Compound, Space group, System, Functional, Remark, Result
Ru₁₅NiSi₁₆, Fm3̄m, -, ML-r2SCAN meta-GGA, -, volume 12.4 Å³ per atom
Co₇SiN₂, P4/mmm, -, ML-r2SCAN meta-GGA, -, spin polarisation of current 19 %
WCuBa₂O₆ (100) surface, P1̄, -, ML-r2SCAN meta-GGA, -, estimated gap at face 0.72 eV
NbPaBaO₆, P3̄1c, -, ML-r2SCAN meta-GGA, -, hole mass (along c) 3.9 m_e
NbK₂Br₅Cl, I4mm, -, ML-r2SCAN+rVV10 shifted to the HSE06 gap, -, efficiency of an ideal solar cell 0.5 μm thick by direct absorption 9.9 %
Ag₆TlS₄, I4/mmm, -, ML-r2SCAN meta-GGA, -, interband ε2 (1 eV) 3.87
OsPtLi, Cmcm, -, ML-r2SCAN meta-GGA, -, interband ε2 (1.5 eV) 33.1
InSc, Pm3̄m, -, ML-r2SCAN meta-GGA, -, vibrational free energy (298 K) -39 meV/atom
CoSmSb, P6/mmm, -, ML-r2SCAN meta-GGA, -, interband ε2 (5 eV) 9.7
CdTa2O6, P-31m, at 300 K, ML-r2SCAN meta-GGA, -, lattice thermal conductivity (c) 3.31 W/(m K)
Mo₄CrMgO₁₂, C2, -, ML-r2SCAN+U, -, distance to the next conduction band of its spin 0.05 eV
Fe6I2Ni, P-62m, -, ML-DFT (PBEsol), -, magnetisation 1.213 T
Co₂BiIrSr, P4/nmm, -, ML-r2SCAN meta-GGA, -, longitudinal sound speed 3.60 km/s
ordered Na₀.₅Cs₀.₅Cl, R3̄m, -, ML-r2SCAN+rVV10, -, estimated least direct gap with spin-orbit coupling 5.46 eV
TcMn₂V, F4̄3m, -, ML-r2SCAN meta-GGA, -, resistivity times mean free path 16.2 ×10⁻¹⁶ Ω m²
BiSc₅Te₅, C2/m, -, ML-r2SCAN+rVV10, -, interband ε2 (0.5 eV) 9.6
Zn₃NiCa₃, C2/m, -, ML-r2SCAN meta-GGA, -, Poisson ratio 0.326
PtCa₄O₆, R3̄c, -, ML-r2SCAN meta-GGA, -, vibrational free energy (50 K) 58.7 meV/atom
orthorhombic CaSnO₃(001) covered by trigonal PtSe₂(0001), -, -, ML-r2SCAN+rVV10 with HSE06 band edges, this method failed a lab check, hole barrier 2.50 eV
Ni₂CoZr₆O₁₅, I4̄, -, ML-r2SCAN meta-GGA, -, distance to the next valence band 0.038 eV
SnDy₂Sb₁₅Se₁₃, R3̄, -, ML-r2SCAN meta-GGA, -, universal anisotropy index 1.51
Cu₃CdV₈Mg₈O₃₂ (010) surface, P1̄, -, ML-r2SCAN meta-GGA, -, tensile surface stress averaged over directions 0.88 N/m
Bi₂Au₃K₃, R3̄m, -, ML-HSE06 hybrid DFT, -, estimated band gap with spin-orbit coupling 0.83 eV
Pd₉Sn₃In₁₂Eu₂, C2/m, -, ML-r2SCAN meta-GGA, -, absorption of a small sphere in water (400 to 700 nm) 16.9 μm²/μm³